Estimates, from a fitted model

Columns: ML-estimated highest phonon frequency [cm⁻¹]; ML-estimated formation enthalpy per atom [eV atom⁻¹]; ML-estimated volume per atom [Å³]; ML-estimated Debye temperature [K]
europium scandium vanadium oxide Eu$_{0.01}$Sc$_{0.99}$VO$_4$ is 920, -3.08, 11.90, 498
Si6PrSe8 is 492, -0.68, 24.8, 236
RbCuN2 is 1578, 0.07, 20.4, 220
CuSn(GeO3)3 is 941, -1.75, 12.43, 450
Li2Ni(SeO4)2 is 926, -1.34, 11.60, 425
scandium strontium oxide Sc$_2$Sr$_4$O$_7$ is 637, -3.43, 15.19, 443
NdAs0.1Sb0.9 is 160, -1.34, 31.1, 238
Zn0.9231Ni0.0589Cr2.006Al0.004O4 is 683, -2.29, 10.34, 572
spinel Co$_2$FeS$_4$ is 389, -0.54, 15.26, 412
sodium cadmium phosphide Na$_4$CdP$_2$ is 338, -0.44, 26.6, 272
AgO$_4$Se is 873, -0.56, 13.92, 236
zinc iron oxide Zn$_{0.82}$Fe$_{0.18}$O is 592, -1.76, 12.05, 407
terbium chromium sulfide TbCr$_2$S$_4$ is 379, -1.40, 18.29, 353
RuTlGe3O9 is 931, -1.57, 14.47, 340
V$_{1.49}$As$_{0.51}$Ni$_2$O$_7$ is 949, -1.85, 11.18, 522
potassium technetium chloride K$_2$TcCl$_6$ is 355, -1.61, 26.4, 190
rubidium cadmium copper chloride Rb$_3$Cd$_2$CuCl$_9$ is 303, -1.65, 27.2, 188
La3FeGeS7 [P63] is 400, -1.78, 22.6, 274
lithium magnesium palladium carbide Li$_2$MgPdC$_4$ is 1712, -0.04, 12.64, 402
FeLaO$_6$PbTi is 738, -2.65, 12.50, 396
BPdSb$_{0.94}$Ru$_{0.06}$O$_6$ is 1033, -1.50, 10.81, 489
Rb$_2$Co$_2$Pt intermetallic is 337, 0.00, 30.7, 133
As$_4$I$_3$N$_{10}$Na$_{13}$ is 941, -0.48, 17.97, 304
calcium potassium antimonide CaKSb is 204, -0.92, 36.6, 222